Machine-learning estimates, not calculations

We ran estimated HSE on the (W_{Ge} + Y_{Si}) complex in zinc-blende SiGe in F-43m (an ordered alloy) (remark: shallow levels aren't counted) and found that its transition level above valence band (0/-1) is 1.04 eV.
We ran ML-HSE on interstitial K next to interstitial vanadium (V, which isn't a vacancy) in monoclinic ZrO2 in P21/c (remark: shallow levels aren't counted) and found that its transition level above valence band (+4/+3) is 2.21 eV.
When interstitial fluorine next to interstitial vanadium in zircon-type hafnium orthosilicate is calculated with ML-HSE (remark: shallow levels aren't counted), the transition level above valence band (+3/+2) is 0.03 eV.
When the (Na_{Ga} + v_{Ga}) complex in hexagonal gallium(III) nitride is calculated with estimated HSE (remark: shallow levels aren't counted), the transition level above valence band (-1/-2) is 2.11 eV.
When the (Mg_{Hf} + Co_{i}) complex in monoclinic hafnium dioxide is calculated with ML-HSE (remark: shallow levels aren't counted), the transition level above valence band (+1/0) is 2.08 eV.
We ran ML-HSE on the (B_{C} + Be_{Si}) complex in β-carborundum (remark: shallow levels aren't counted) and found that its transition level above valence band (0/-1) is 0.56 eV.
When the (Na_{Cu} + Sr_{Cu}) complex in cuprite (dicopper oxide) is calculated with estimated HSE (remark: shallow levels aren't counted), the transition level above valence band (+1/-1) is 1.86 eV.
We ran ML-predicted HSE on the (F_{i} + O_{i}) complex in c-indium sesquioxide (remark: shallow levels aren't counted) and found that its transition level above valence band (+1/0) is 1.03 eV.